Q: What does ML-r2SCAN+D3 give for glassy AsS (atomic ratio As:S = 29:71) (remark: a learned potential made the glass)?
A: The formation energy is -0.01 eV/atom.

Task: estimate the ML-r²SCAN result for amorphous Al62Y21Ta9Si8 oxide (remark: a learned potential made the glass).
Answer: formation energy -3.25 eV/atom

Task: estimate the ML-r2SCAN+D3 result for glassy AsTeSe (atomic ratio As:Te:Se = 43:44:13) (remark: a learned potential made the glass).
Answer: formation energy 0.10 eV/atom

Task: estimate the ML-r2SCAN+D3 result for amorphous As24Sb9Ge67 (remark: a learned potential made the glass).
Answer: formation energy -0.04 eV/atom